Machine-learning estimates, not calculations

At the ML-estimated HSE06 level, F substituting for O paired with interstitial Li in ferroelectric orthorhombic HfO2 (remark: shallow levels aren't counted) shows a +2/0 thermodynamic level (from VBM) of 5.13 eV.